Properties predicted by machine learning for known or invented materials (not first-principles results)

Calculations on the neutral Dy vacancy (VDy) in DyCd3 (Cmcm) (Dy-rich) with ML-r2SCAN yield a formation energy E_f of 2.39 eV.
Calculations on the neutral vanadium vacancy (Vac_V) in W7V (Im-3m) (V-rich) with ML-r2SCAN yield a formation energy E_f of 3.94 eV.
Calculations on a neutral S vacancy in Rb2Ag2HfS4 (C222) (S-rich) with ML-r2SCAN+rVV10 yield a formation energy E_f of 3.13 eV.
Calculations on the neutral Ni vacancy (VNi) in La3YNi4 (Pmm2) (Ni-rich) with ML-r2SCAN yield a formation energy E_f of 0.47 eV.
Calculations on the neutral N vacancy (VN) in HfTi2N2 (Immm) (N-rich) with ML-r2SCAN yield a formation energy E_f of 4.26 eV.
Calculations on the neutral B vacancy (VB) in BPO4 (C222_1) (B-rich) with ML-r2SCAN yield a formation energy E_f of 12.06 eV.
Calculations on the neutral Cu vacancy (VCu) in Ca12Ta3Cu2Bi5O2 (C2/m) (Cu-rich) with ML-r2SCAN+U yield a formation energy E_f of 0.77 eV.
Calculations on the neutral O vacancy (VO) in BiYbO3 (P6_3cm) (O-rich) with ML-r2SCAN yield a formation energy E_f of 2.98 eV.
Calculations on the neutral Ni vacancy (VNi) in NiPt4S5 (P4_2/mmc) (Ni-rich) with ML-r2SCAN yield a formation energy E_f of 1.96 eV.
Calculations on the neutral Sc vacancy (VSc) in Ni3CuSc4 (P2_1/m) (Sc-rich) with ML-r2SCAN yield a formation energy E_f of 2.57 eV.
Calculations on the neutral O vacancy (VO) in Ti3GaO (Pm-3m) (O-rich) with ML-r2SCAN yield a formation energy E_f of 5.52 eV.
Calculations on a neutral O vacancy in C8H9N3O3 (P21) (O-rich) with ML-r2SCAN yield a formation energy E_f of 1.67 eV.
With ML-r2SCAN+U, we obtain for a neutral O vacancy in La2MgZrO6 (P21/c) (O-rich) a formation energy E_f of 7.07 eV.
With ML-r2SCAN, we obtain for the neutral O vacancy (VO) in Mg4Nb2Si3O15 (P2_1/c) (O-rich) a formation energy E_f of 6.04 eV.
With ML-r2SCAN+rVV10, we obtain for a neutral Se vacancy in Tb2GaCuSe4S (Pmm2) (Se-rich) a formation energy E_f of 2.67 eV.
With ML-r2SCAN, we obtain for the neutral Y vacancy (VY) in LaYB2O6 (P-1) (Y-rich) a formation energy E_f of 14.93 eV.
Calculations on the neutral Ta vacancy (VTa) in Ta3C2N (P6_3/mmc) (Ta-rich) with ML-r2SCAN yield a formation energy E_f of 2.83 eV.
With ML-r2SCAN, we obtain for the neutral Si vacancy (VSi) in Ti4AlSi7 (Pmm2) (Si-rich) a formation energy E_f of 0.99 eV.
Calculations on the neutral S vacancy (VS) in RbAg3HfS4 (P-43m) (S-rich) with ML-r2SCAN+rVV10 yield a formation energy E_f of 2.71 eV.
With ML-r2SCAN, we obtain for a neutral O vacancy in Ca2IrO3 (Immm) (O-rich) a formation energy E_f of 3.99 eV.
Calculations on a neutral S vacancy in ZnAlAsS (R3m) (S-rich) with ML-r2SCAN yield a formation energy E_f of 4.27 eV.
Calculations on the neutral S vacancy (Vac_S) in Li4V2Pd3Se2S8 (C2/c) (S-rich) with ML-r2SCAN+rVV10 yield a formation energy E_f of 2.21 eV.
With ML-r2SCAN, we obtain for the neutral Ag vacancy (VAg) in Ag2BeSiSe4 (I-4) (Ag-rich) a formation energy E_f of 0.71 eV.
With ML-r2SCAN, we obtain for the neutral C vacancy (VC) in TaWC2 (Imm2) (C-rich) a formation energy E_f of 0.35 eV.